These calculated values have been blurred a little, so none is exact.

For S on Si's site next to interstitial Si in diamond cubic Si (Fd-3m) (remark: S_Si–Si_i(0) has rearranged away from the named sites), approximate HSE06 gives the pair binding energy for Fermi energy at the conduction band edge (energy cost of separating the pair) as 3.95 eV.
The entry for the S-decorated Mo Σ5(310) grain boundary (one S in void 1, one substituting for Mo at the compressed site) records the approximate r2SCAN ΔE$_{seg}$ per defect as about -2.39 eV.
This section concerns β-In0.25Ga1.75O3/β-Al1.5In0.5O3 on β-Ga2O3(001) (remark: this method failed a lab check: barrier for holes), whose valence band offset ΔE$_{v}$ (positive if lower in β-Al$_{1.5}$In$_{0.5}$O$_{3}$) in approximate dielectric-dependent hybrid + SOC is 0.13 eV.
Approximate r2SCAN pair binding energy for (C$_{Si}$–Li$_{i}$)$^{0}$ formed from C$_{Si}^{0}$ + Li$_{i}^{0}$ (energy cost of separating the pair) for the (Li$_{i}$ + C$_{Si}$) complex in low quartz (silica) (remark: C_Si–Li_i can rearrange into a lower defect): about 2.5 eV.
As for interstitial tin diffusion in orthorhombic disilicon dinitride oxide (q=0), the migration energy along [0 0 1] with approximate r2SCAN comes out at 1.20 eV.
The hole Schottky barrier obtained with approximate r2SCAN with HSE06 band edges for NbRh3 on β-Ga2O3(100) (remark: this method failed its lab check) is about 3.72 eV.
Result for the (H$_{i}$ + Ta$_{Hf}$) complex in monoclinic hafnium oxide, approximate HSE06 level, pair binding energy for neutral defects (energy cost of separating the pair): 2.32 eV.
The approximate dielectric-dependent hybrid + SOC data give the valence band offset ΔE$_{v}$ (positive if lower in CaZrO$_{3}$) for LaScO3/CaZrO3 on LaScO3(001) as about 0.4 eV.
Going by approximate r2SCAN, the solute–vacancy pair binding energy (negative = repulsive) for Co migration by the vacancy mechanism in Nb (Im-3m, bcc, on Nb's site, paired with a vacancy of Nb) should be 0.33 eV.
For the pair binding energy for neutral defects (energy cost of separating the pair) for the (v$_{In}$ + Al$_{Ga}$) complex in IGZO (P2/m, #10, long-range-ordered alloy) (remark: the host may rearrange around Al_Ga–v_In(0); Al_Ga–v_In can rearrange into a lower defect; the host may rearrange around v_In(0)), the approximate HSE06 value is about -0.37 eV.
